Fe(110) on a NaF(001) (rock salt type) substrate was studied in ML-r2SCAN+rVV10 (remark: this method failed a lab check), where its separation work equals 0.4 J m⁻².

Within ML-r2SCAN+rVV10 with HSE06 band edges, tetragonal ZrH2(112)/tetragonal MgF2(110) (remark: this method failed a lab check) is found to have an n-type Schottky barrier height of 1.9 eV.

Within an ML model of a dielectric-dependent hybrid with spin–orbit coupling, β-Al0.75In0.5Ga0.75O3/β-Al0.25In0.25Ga1.5O3, (−201) orientation, at the in-plane lattice constant of β-Al0.5Lu0.5ScO3 (remark: this method failed a lab check) is found to have a valence band offset of β-Al0.75In0.5Ga0.75O3 with respect to β-Al0.25In0.25Ga1.5O3 of 0.2 eV.

Within ML-HSE, the S self-interstitial (S(i)) in CoGeS (P-1) (remark: further charges may be stable) is found to have a donor level (+1/0) above E_v of 0.4 eV.

Within ML-r2SCAN+rVV10 with HSE06 band edges, the orthorhombic InGaN2(100) [wurtzite (11-20)]/rhombohedral RbLaO2(10-14) interface, lattice match 2 is found to have a valence band offset of InGaN2 with respect to RbLaO2 of 1.8 eV.

amorphous Si84Ti8Mg8 oxide was studied in ML-r²SCAN (remark: a learned potential made the glass), where its E_form equals -2.9 eV/atom.

Within ML-HSE, glassy Ge0.19Sb0.23Te0.36Se0.22 (remark: a learned potential made the glass) is found to have a predicted band gap excluding tail states of 1.5 eV.

single-layer TiS3 in contact with HfN(100) was studied in ML-r2SCAN+rVV10, where its unrelaxed W_sep equals 3.5 J m⁻².

Sc4RhAg (F-43m) was studied in ML-r²SCAN, where its shear modulus equals 27 GPa.

cubic perovskite cesium zinc trifluoride was studied in ML-HSE, where its ε_∞ equals 2.5.

Within ML-r²SCAN, amorphous Si45Sc39Al16 oxide (remark: a learned potential made the glass) is found to have a predicted band gap (tail states included) of 4.3 eV.

Within ML-r2SCAN+rVV10 with HSE06 band edges, single-layer ZrS3 in contact with Sn(100) (remark: this method failed a lab check) is found to have an n-type Schottky barrier height of 0.1 eV.